Estimates, from a fitted model

Columns: ML-estimated formation enthalpy [eV/atom]; ML-estimated highest phonon frequency [cm⁻¹]; ML-estimated thermal conductivity k [W/mK]; ML-estimated Debye temperature [kelvins]; ML-estimated melting point [K]
strontium nitride | -0.70, 430, 2.4, 290, 1527
K₃FeF₆ | -2.91, 520, 2.1, 330, 1063
tin tetrachloride | -1.07, 400, 1.3, 130, 290
Sb4TeS2O14 | -1.43, 1100, 1.6, 250, 800
Sc₂Ni | -0.38, 250, 3.4, 310, 1286
Cu₁.₉₂O₀.₉₆N₀.₁₁₆₄Br₀.₀₀₃₆ | -0.49, 730, 2.9, 200, 1301
GeNF | -1.23, 900, 15, 450, 1198
HfAl₁.₅₃Zn₁.₄₇ | -0.44, 320, 42, 390, 1558
W5Si2 (P41212) | -0.16, 430, 16, 420, 2525
NaAlS2 | -1.47, 480, 3.2, 320, 1269
Cu₁.₁₈K₀.₆Se (Fm3̄m) | -0.65, 210, 3.2, 210, 1106
CeSO₄ | -2.73, 1100, 3.2, 410, 1421
Ca₀.₉₉₈₃La₀.₀₀₁₇F₂.₀₀₁₇ | -4.24, 330, 9, 510, 1696
Co₂WPd | -0.06, 260, 32, 410, 1719
AgO₃ (I4/mcm) | 0.13, 940, 5.0, 250, 540
Nb₃BiBr₁₈ | -0.89, 290, 0.54, 120, 581
CuSi | -0.04, 380, 46, 430, 940
Pr2Ti2O7 | -3.62, 770, 1.8, 500, 1980
NdN₅O₁₄ (P2₁/c) | -0.72, 1800, 1.5, 270, 527
LiCaAsO₄ | -2.45, 890, 3.5, 470, 1535
ZrCu₂ (I4/mmm) | -0.17, 220, 24, 310, 1316
Re2Co | -0.05, 250, 30, 410, 2272
Fe₄Hf₃O₁₂ | -2.69, 750, 4.9, 490, 1925
As₀.₃P₀.₇ | -0.03, 450, 14, 270, 925
Zn7P2 (Cmmm) | -0.10, 330, 5.3, 280, 747
Ho₀.₃₂Yb₁.₆₈SO₂ | -3.27, 480, 4.0, 330, 2025
Nb3S2 | -0.89, 410, 7.2, 360, 1972
NbAl₁.₈₂Cu₀.₁₈ | -0.42, 420, 15, 500, 1761
ZrBr4 | -1.58, 290, 0.9, 130, 593
K₅Yb₂F₁₁ | -3.59, 450, 2.1, 300, 1274
TiAl₂Sn | -0.35, 330, 27, 440, 1469